Estimated by a model fitted to DFT

GaSb (F-43m), vanadium migration by the interstitial mechanism, zinc-blende, charge +2; surrogate r²SCAN; migration barrier: 1.19 eV
wurtzite zinc oxide, vacancy-assisted diffusion of substitutional Nb on Zn sites, 1- charge state; ML-predicted r²SCAN; migration barrier: 1.68 eV
rock salt titanium nitride, vacancy-assisted diffusion of substitutional Zr on N sites; surrogate r²SCAN; migration barrier: 4.26 eV
ZrSiO4 (I41/amd), B on Zr's site next to Na on Zr's site; ML-predicted HSE (remark: shallow levels aren't counted); transition level above valence band (-2/-3): 2.27 eV
wurtzite gallium nitride (P63mc), As dopant on a N site next to a Co interstitial defect; estimated HSE (remark: shallow levels aren't counted); transition level above valence band (+2/+1): 1.43 eV
h-BN (P63/mmc), Nb on B's site next to interstitial Be; estimated HSE (remark: shallow levels aren't counted); transition level above valence band (+3/+2): 0.72 eV
zinc blende gallium arsenide (F-43m), P dopant on a Ga site next to an O interstitial defect; estimated HSE (remark: shallow levels aren't counted); transition level above valence band (+2/0): 0.76 eV
monoclinic hafnia (P21/c), Mo dopant on a Hf site next to a Nb dopant on a Hf site; ML-HSE (remark: shallow levels aren't counted); transition level above valence band (+1/0): 3.73 eV
α-quartz silica, Li interstitial defect next to an O interstitial; ML-estimated HSE; binding energy (positive if they attract) (Li_i(+1) + O_i(-2) → Li_i–O_i(-1)): 3.05 eV
baddeleyite (zirconium dioxide), Ga dopant on an O site next to a Ge dopant on a Zr site; ML-estimated HSE (remark: shallow levels aren't counted); transition level above valence band (-3/-4): 4.85 eV
tetragonal STO (I4/mcm), P dopant on an O site next to a Sr vacancy; estimated HSE; binding energy (positive if they attract) (Fermi level at the host's own trapped hole's level): 1.59 eV
LiTaO3 (R3c), W migration by the interstitial mechanism, rhombohedral, charge +2; ML-predicted r²SCAN; migration barrier: 1.96 eV
zinc blende indium phosphide, Cr_{i} migration, 2+ charge state; ML-HSE; migration barrier: 0.93 eV
3C-SiC (F-43m), Ge on C's site next to a vacancy of Si; ML-estimated HSE (remark: shallow levels aren't counted); transition level above valence band (+1/0): 0.67 eV
cubic zinc selenide, C dopant on a Se site next to a Nb dopant on a Zn site; ML-predicted HSE; binding energy (positive if they attract) (C_Se(-1) + Nb_Zn(+1) → C_Se–Nb_Zn(0)): 0.93 eV
beta-gallium(III) oxide (C2/m), Hf dopant on a Ga site next to a Cu interstitial defect; estimated HSE; binding energy (positive if they attract) (Hf_Ga(+1) + Cu_i(-1) → Hf_Ga–Cu_i(0)): 0.86 eV
CuAu-I ordered InGaAs2 (P-4m2), C on In's site next to Mo on Ga's site, an ordered alloy; estimated HSE; binding energy (positive if they attract) (C_In(+1) + Mo_Ga(0) + e⁻ → C_In–Mo_Ga(0)): 0.24 eV
2H-WSe2 (P63/mmc), B on W's site next to Nb on W's site; ML-HSE; binding energy (positive if they attract) (Fermi level at the valence band's top): 0.38 eV
theta-aluminum oxide (C2/m), Ca dopant on an Al site next to a Zn dopant on an Al site; estimated HSE (remark: shallow levels aren't counted); transition level below conduction band (0/-1): 5.54 eV
IGZO (InGaZnO4) (P2/m), Lu dopant on a Zn site next to a Ga vacancy, alloy with ordered site occupancy; ML-estimated HSE (remark: shallow levels aren't counted); transition level above valence band (+1/-1): 1.34 eV
silicon-I, Cl interstitial defect next to a Co interstitial defect; ML-HSE; binding energy (positive if they attract) (Fermi level at the conduction band's bottom): 0.93 eV
α-SnO (P4/nmm), Lu on Sn's site next to a vacancy of O; ML-HSE (remark: shallow levels aren't counted); transition level above valence band (+1/-1): 0.55 eV
beta-Si3N4 (P63/m), Ga on N's site next to Zr on Si's site; estimated HSE; binding energy (positive if they attract) (Ga_N(+1) + Zr_Si(0) → Ga_N–Zr_Si(+1)): 0.87 eV
rutile GeO2 (P42/mnm), N on O's site next to Sc on Ge's site; estimated HSE; binding energy (positive if they attract) (between neutral defects): 0.36 eV
zinc-blende SiGe (F-43m), F on Si's site next to Sc on Ge's site, an ordered alloy; ML-HSE (remark: shallow levels aren't counted); transition level above valence band (+2/+1): 0.32 eV
ordered Hf0.5Zr0.5O2 (Pc), C dopant on an O site next to a K interstitial defect, alloy with ordered site occupancy; ML-predicted HSE; binding energy (positive if they attract) (C_O(+4) + K_i(+1) → C_O–K_i(+5)): -0.35 eV
2H-molybdenum disulphide, Ag dopant on a Mo site next to a Nb dopant on a Mo site; ML-estimated HSE (remark: shallow levels aren't counted); transition level below conduction band (-1/-2): 0.61 eV
diamond-cubic germanium, substitutional Si impurity next to a substitutional Zn impurity; surrogate HSE; binding energy (positive if they attract) (Si_Ge(0) + Zn_Ge(-2) → Si_Ge–Zn_Ge(-2)): -0.05 eV
garnet YAG, Te_{i} migration, 2+ charge state; estimated r²SCAN; migration barrier: 1.12 eV
wurtzite aluminum nitride (P63mc), Be dopant on an Al site next to a N interstitial; surrogate HSE; binding energy (positive if they attract) (Be_Al(0) + N_i(+2) → Be_Al–N_i(+2)): 2.51 eV
ZnTe (F-43m), Sn migration by the interstitial mechanism, zinc-blende, charge +1; ML-r²SCAN; migration barrier: 0.88 eV
rutile tin dioxide, Zr_{i} migration, 2+ charge state; ML-r²SCAN; migration barrier: 1.5 eV